Estimated by a model fitted to DFT

* cubic platinum (111) with a hexagonal molybdenum monocarbide (10-11) overlayer: ML-estimated r²SCAN+rVV10 ideal work of separation (W_sep) 4.34 J m-2